Every entry in this file is a machine-learned estimate of what the listed functional would return, not a calculated or measured result. Some random noise has been added.

The estimated r2SCAN+rVV10 prediction for the impurity-modified work of separation of an overlayer of Ga(010) on ZrC(001) (rock salt structure) with B at 1.11 monolayer coverage at the buried interface (remark: this method has passed no lab check, and failed one on pairs that react) is 2.00 J/m2.
As for NiAl(110) deposited over P at a dose of 1.5e14 cm^-2 on Hf-ended orthorhombic perovskite-type SrHfO3(101) (remark: not checked against measurements), the relaxed separation energy per unit area with estimated r2SCAN comes out at 0.8 J/m².
The table lists the estimated r2SCAN relaxed work of separation for Pd(111) in contact with rutile-type RuO2(110) across an interface containing Cl at a coverage of 0.58 ML (remark: not checked against measurements) as 0.6 J/m2.
Property: work of adhesion (energy per area to part the interface into relaxed surfaces, leaving the impurity where the energy is lower); system: the interface between Ni(001) and rutile-type TiO2(110) containing 9.1e14 Cl atoms per square centimetre (remark: this method failed a lab check: a work of adhesion's change between two substrates); estimated r2SCAN+rVV10 value: 0.4 J/m².
Checked the estimated r2SCAN+rVV10 interfacial work of separation (both surfaces relaxed, impurity retained by the one that binds it more strongly) for a layer of Ag(001) on a substrate of Ta2B(101) (CuAl2 structure) with a sheet density of 9.9e14 P atoms per cm² sandwiched between them (remark: this method has passed no lab check, and failed one on pairs that react) and got about 1.27 J/m2.
Method: estimated r2SCAN; property: relaxed film-substrate work of separation; structure: In(101) deposited over 2.7e14 atoms/cm² of O on orthorhombic perovskite-type LaGaO3(120) (remark: not checked against measurements); value: about 1.1 J/m².
The relaxed separation energy per unit area that estimated r2SCAN assigns to SnO2(110) (rutile structure) covered first with S impurities at 1.4e15 cm⁻² and then with Pd(111) (remark: not checked against measurements) is 0.48 J/m2.
The table lists the estimated r2SCAN+rVV10 separation energy per unit area (after relaxation, impurity kept on the side that minimizes the energy) for Sn(100) on AlF3(01-12) (rhombohedral trifluoride structure) with 8.3 atoms/nm² of N trapped beneath the film (remark: this method failed a lab check: a work of adhesion's change between two substrates) as 0.38 J/m².
For the relaxed work of separation of a layer of Ir(001) on a substrate of bixbyite-type Y2O3(110) with 0.40 ML of F sandwiched between them (remark: this method failed a lab check: a work of adhesion's change between two substrates), estimated r2SCAN+rVV10 yields 2.13 J/m².
Estimated r2SCAN puts the relaxed work of adhesion for ZrO2(-111) (baddeleyite structure) covered first with Al at a coverage of 0.71 ML and then with Ru(0001) (remark: not checked against measurements) at about 1.7 J/m2.
